Approximate values: calculated results with some random noise added.

For crystalline Hf$_{3}$Nb in contact with HfO$_{2}$ (remark: a learned potential made the glass; doubtful), the approximate r2SCAN with HSE06 band edges Schottky barrier height for holes is about 4.58 eV.
For the hole barrier height for Nb$_{0.8}$Si$_{0.2}$O$_{1.75}$N$_{0.44}$ on top of 4H-SiC (remark: a learned potential made the glass), the approximate r2SCAN with hybrid band edges value is 1.5 eV.
Approximate r2SCAN+rVV10 with HSE06 band edges Schottky barrier height for holes for hexagonal TaSi$_{2}$ (0001) on triclinic In$_{4}$Sn$_{3}$O$_{12}$ (001) (remark: this method failed a lab check: a barrier's change between two metals on one substrate): about 2.93 eV.
If approximate r2SCAN with HSE06 band edges is used for IrGe on ZnS(110) (remark: this method failed a lab check: a barrier's change between two contacts on one III–V crystal; this method failed a lab check: a barrier's change between two nitrides or other such compounds on Si or Ge), the resulting Schottky barrier height for holes is about 1.49 eV.
The short answer is that the approximate r2SCAN with HSE06 band edges Schottky barrier height for holes for an In/InAlAs$_{2}$ (110) Schottky junction (remark: this method failed a lab check: a barrier's change between two contacts on one III–V crystal; this method failed a lab check: a barrier's change between two nitrides or other such compounds on Si or Ge) is about 0.63 eV.
Here the Schottky barrier height for holes for ZrMo2 on AlGaN2(10-10) (remark: this method failed its lab check) is given by approximate r2SCAN with HSE06 band edges as about 2.75 eV.
In approximate r2SCAN with HSE06 band edges, the Schottky barrier height for holes associated with VIr3 on GaAs(110) (remark: this method failed its lab check) is 0.35 eV.
The table lists the approximate r2SCAN with HSE06 band edges Schottky barrier height for holes for a Ti$_{2}$N/InGaAs$_{2}$ (001) Schottky junction (remark: this method failed its lab check) as -0.10 eV.
Density functional theory with approximate r2SCAN with HSE06 band edges puts the Schottky barrier height for holes for MgRh on Si(001) (remark: this method failed its lab check) at 0.34 eV.
Modelling an IrSi/Si (110) Schottky junction, with segregated Sb (remark: this method failed its lab check) with approximate r2SCAN with HSE06 band edges, one finds that the Schottky barrier height for holes is 0.2 eV.
The approximate r2SCAN+rVV10 with HSE06 band edges Schottky barrier height for holes for cubic LaRh$_{2}$ (100) on tetragonal AgAuF$_{4}$ (100) (remark: this method failed a lab check: a barrier's change between two metals on one substrate) is 0.86 eV.
The Schottky barrier height for holes obtained with approximate r2SCAN+rVV10 with HSE06 band edges for Fd-3m LaMg2(100) on Fm-3m MgO(100) (remark: this method failed a lab check: a barrier's change between two metals on one substrate) is about 4.72 eV.
Method: approximate r2SCAN+rVV10 with HSE06 band edges; property: Schottky barrier height for holes; structure: cubic ZrC (100) on orthorhombic BaB$_{2}$Se$_{6}$ (001) (remark: this method failed a lab check: a barrier's change between two metals on one substrate); value: 1.07 eV.
At the approximate r2SCAN with HSE06 band edges level, the Schottky barrier height for holes for a ZrSi$_{2}$/c-BN (001) Schottky junction (remark: this method failed its lab check) is about 2.7 eV.
Q: What is the approximate r2SCAN+rVV10 with HSE06 band edges Schottky barrier height for holes for rhombohedral As (0001) on hexagonal Si$_{3}$N$_{4}$ (0001) (remark: this method failed a lab check: a barrier's change between two metals on one substrate)? A: 1.59 eV.
Estimated Schottky barrier height for holes for a Ti$_{2}$N/AlGaN$_{2}$ (10$\bar{1}$0) Schottky junction (remark: this method failed its lab check) (approximate r2SCAN with HSE06 band edges): about 2.2 eV.
